formula, symmetry, method, result
GeSn2As, I-42d, ML-r2SCAN+rVV10, predicted Eg 0.0 eV
BrClF2Rh4Se4, "P-1, triclinic", ML-r2SCAN+rVV10, CBM effective mass 0.7 m0